Neural-network predictions for real and hypothetical materials (not simulated directly)

We ran ML-r2SCAN on amorphous 34Ga2O3–40.3ZrO2–20.8HfO2–4.9Al2O3 (mol%) (remark: a learned potential made the glass) and found that its dielectric constant κ (static) is 16.

We ran ML-r2SCAN on amorphous Sn77Ti14Si9 oxide (remark: a learned potential made the glass) and found that its dielectric constant κ (static) is 15.

When amorphous Ge17As5Si10Te68 is calculated with ML-r2SCAN (remark: a learned potential made the glass), the dielectric constant κ (static) is 20.

When amorphous 61.5SnO2–26.8ZnO–11.7Ga2O3 (mol%) is calculated with ML-r2SCAN (remark: a learned potential made the glass), the dielectric constant κ (static) is 14.

We ran ML-r2SCAN on amorphous 43.8Ta2O5–43.8TiO2–12.5Al2O3 (mol%) (remark: a learned potential made the glass) and found that its dielectric constant κ (static) is 18.

When amorphous 49TiO2–32GeO2–19SiO2 (mol%) is calculated with ML-r2SCAN (remark: a learned potential made the glass), the dielectric constant κ (static) is 11.

We ran ML-r2SCAN on amorphous Sr0.67B0.22Al0.11O0.921N0.163 (remark: a learned potential made the glass) and found that its dielectric constant κ (static) is 12.

When amorphous TaO0.535N1.31 is calculated with ML-r2SCAN (remark: a learned potential made the glass), the dielectric constant κ (static) is 26.

We ran ML-r2SCAN on amorphous Ge27S37Te31Ga5 (remark: a learned potential made the glass) and found that its dielectric constant κ (static) is 14.

We ran ML-r2SCAN on amorphous Hf0.37Zr0.34Al0.29O1.59N0.177 (remark: a learned potential made the glass) and found that its dielectric constant κ (static) is 19.

When amorphous Si0.75Hf0.1B0.08Al0.07O1.703N0.148 is calculated with ML-r2SCAN (remark: a learned potential made the glass), the dielectric constant κ (static) is 5.1.

We ran ML-r2SCAN on amorphous 58.6TiO2–36.6GeO2–4.7La2O3 (mol%) (remark: a learned potential made the glass) and found that its dielectric constant κ (static) is 18.

When amorphous 23.5Al2O3–39.5ZnO–37MgO (mol%) is calculated with ML-r2SCAN (remark: a learned potential made the glass), the dielectric constant κ (static) is 10.

We ran ML-r2SCAN on amorphous Ga34Sb25Se22P19 (remark: a learned potential made the glass) and found that its dielectric constant κ (static) is 20.

We ran ML-r2SCAN on amorphous Ge49As26Se25 (remark: a learned potential made the glass) and found that its dielectric constant κ (static) is 21.

We ran ML-r2SCAN on amorphous H45N32Si14Mo9 (ρ = 2.419 g/cm³) (remark: a learned potential made the glass) and found that its dielectric constant κ (static) is 8.

We ran ML-r2SCAN on amorphous As42Ga8Ge8Se42 (remark: a learned potential made the glass) and found that its dielectric constant κ (static) is 13.

When amorphous Sb58Al33Si9 oxide is calculated with ML-r2SCAN (remark: a learned potential made the glass), the dielectric constant κ (static) is 11.

We ran ML-r2SCAN on amorphous Nb61Si20La12Ti7 oxide (remark: a learned potential made the glass) and found that its dielectric constant κ (static) is 18.

We ran ML-r2SCAN on amorphous 86.9HfO2–8.1GeO2–4SiO2–1Ta2O5 (mol%) (remark: a learned potential made the glass) and found that its dielectric constant κ (static) is 17.

When amorphous Ge34S38Te28 is calculated with ML-r2SCAN (remark: a learned potential made the glass), the dielectric constant κ (static) is 13.

When amorphous Si0.64Ca0.22Y0.14O0.511N0.799 is calculated with ML-r2SCAN (remark: a learned potential made the glass), the dielectric constant κ (static) is 11.

When amorphous 72.6ZnO–11.7Na2O–15.6GeO2 (mol%) is calculated with ML-r2SCAN (remark: a learned potential made the glass), the dielectric constant κ (static) is 11.

We ran ML-r2SCAN on amorphous 72.4Ta2O5–27.6TiO2 (mol%) (remark: a learned potential made the glass) and found that its dielectric constant κ (static) is 20.

When amorphous 69.5Nb2O5–30.5ZrO2 (mol%) is calculated with ML-r2SCAN (remark: a learned potential made the glass), the dielectric constant κ (static) is 23.

We ran ML-r2SCAN on amorphous Si51Mg49 oxynitride with 21% N (remark: a learned potential made the glass) and found that its dielectric constant κ (static) is 8.

We ran ML-r2SCAN on amorphous Ge39Al26Se35 (remark: a learned potential made the glass) and found that its dielectric constant κ (static) is 15.

We ran ML-r2SCAN on amorphous P16As5Sb79 (remark: a learned potential made the glass) and found that its dielectric constant κ (static) is 38.

We ran ML-r2SCAN on amorphous Si81H7N7C5 (ρ = 2.144 g/cm³) (remark: a learned potential made the glass) and found that its dielectric constant κ (static) is 15.

We ran ML-r2SCAN on amorphous 61.9SiO2–19HfO2–9.5Al2O3–9.5Nb2O5 (mol%) (remark: a learned potential made the glass) and found that its dielectric constant κ (static) is 7.3.

When amorphous In81Mo19 oxide is calculated with ML-r2SCAN (remark: a learned potential made the glass), the dielectric constant κ (static) is 18.

When amorphous 67.5SiO2–15.2Y2O3–13.9Ga2O3–3.3B2O3 (mol%) is calculated with ML-r2SCAN (remark: a learned potential made the glass), the dielectric constant κ (static) is 8.